Surrogate-model predictions for real and hypothetical materials

ML-DFT (r2SCAN) run on Tl2Si2O7 (P21/c, no. 14), at 300 K finished: isotopically pure lattice thermal conductivity = 2.24 W/(m K)
ML-hybrid DFT (HSE06) run on Cs2NaNiPd2RhTe6 (C2/m, no. 12) finished: predicted band gap = 0.96 eV
an ML model of the study of adsorption in HSE06+D4 (starting from r2SCAN's structures) run on Al21Cu17Ni2(1 1 1) slab (Fm-3m, no. 225) finished: adsorption energy of H by HSE06+D4 = -0.46 eV
ML-r2SCAN+rVV10 with HSE06 band edges run on I41/a SrWO4(001) on R-3m GeSb2Te4(0001) finished: valence offset (film less substrate) = -3.61 eV
ML-r2SCAN+rVV10 run on trigonal HfSe2(0001) with a CsCl-type PrMg(110) overlayer (remark: this method failed a lab check) finished: work of separation = 1.32 J/m²
ML-DFT (r2SCAN) run on Ta3Mo3C (Fd-3m, no. 227) finished: formation energy = -0.30 eV/atom
ML-DFT (r2SCAN) run on Ce2Ti2In6Ni6Sn (P-4m2, no. 115) finished: predicted band gap = 0.00 eV
ML-DFT (r2SCAN) run on amorphous Ni74Hf17Si9 (remark: a learned potential made the glass; the modulus is about 15% above a fully relaxed glass's) finished: Young's modulus = 127 GPa
ML-DFT (r2SCAN) run on LaGaIrO6 (P-31c, no. 163) finished: shear modulus = 51 GPa
ML-RPBE run on Ta5V(1 1 0) slab (Cmmm, no. 65) finished: adsorption energy of OH by RPBE = -1.69 eV
ML-DFT (r2SCAN) run on ZrTi12Sn3O32 (C2, no. 5) finished: formation energy = -3.07 eV/atom
ML-DFT (r2SCAN) run on NbNi6Al (Pm-3m) finished: formation energy = -0.35 eV/atom